According to ML-r2SCAN meta-GGA, Cu2SiO4 in I41/amd has a bulk modulus B0 of 121 GPa.
According to ML-r2SCAN+rVV10 with HSE06 band edges, MoSSe monolayer (S side down) contacted by ZrSiS (remark: this method failed a lab check) has a φBn of 0.55 eV.